Estimates, from a fitted model

# ML-estimated shear modulus G [GPa]; ML-estimated Debye temperature [K]; ML-estimated formation enthalpy [eV/atom]
Ba<sub>6</sub>Dy<sub>4</sub>Ga<sub>6</sub>O<sub>21</sub> | 51 371 -3.03
Ta<sub>2</sub>NiF<sub>12</sub> | 20.3 266 -3.13
Ba2Ta2Al | 20.3 166 0.01
ZrMoAl (space group P63/mmc) | 73 371 -0.39
InRh2Pr | 39.3 241 -0.67
Al<sub>2</sub>(NiC)<sub>3</sub> | 74 493 -0.10
ZrCo<sub>2</sub>Cl<sub>8</sub> | 9.6 197 -1.47
Ge<sub>6</sub>P | 45.3 338 -0.01
La<sub>2</sub>BC | 29.0 252 -0.40
CaRb6 | 1.02 66.0 0.01
BaNaF<sub>3</sub> | 30.8 352 -3.71
Ba<sub>0.92</sub>Co<sub>4</sub>Sb<sub>9.5</sub>Ge<sub>2.5</sub> (space group Im-3) | 54 294 -0.27
Nb<sub>0.69</sub>Mn<sub>2.31</sub> | 86 410 -0.12
Ba<sub>3</sub>Bi<sub>2</sub> | 14.7 137 -1.07
Ru<sub>4</sub>MnPSi<sub>2</sub> | 100 386 -0.56
Fe2.23Co1.77 | 83 471 -0.11
Ta<sub>4</sub>SnO<sub>3</sub> | 90 302 -1.52
Ge<sub>2</sub>C<sub>3</sub>O<sub>7</sub> | 9.4 245 -1.30
Sr2Eu6Hf6GeO25 | 83 432 -3.57
Mg<sub>3</sub>Sb<sub>0.8955</sub>As<sub>0.597</sub>Bi<sub>0.4975</sub>Te<sub>0.01</sub> | 17.5 226 -0.53
B3Fe5 | 125 637 -0.27
CeNi<sub>4</sub>Sn | 48.6 301 -0.44
Cl5SiB2 | 4.89 179 -0.99
Fe<sub>4</sub>Co<sub>3</sub> | 83 470 -0.11
Cu<sub>2</sub>Ga<sub>0.01</sub>Sn<sub>0.99</sub>S<sub>3</sub> (space group Imm2) | 26.1 287 -0.42
Y2Co7 | 43.0 303 -0.19
Fe1.27Cr0.73O3 | 77 593 -1.97
Cu<sub>11</sub>Bi<sub>3</sub> | 33.7 228 0.07
ZnTiNi2As2 | 53 333 -0.58
Si6Mn10H (space group P-31m) | 96 561 -0.33
Ba<sub>2</sub>C (space group Pnma) | 9.0 138 -0.03
Cd<sub>5</sub>Pd | 27.1 208 -0.21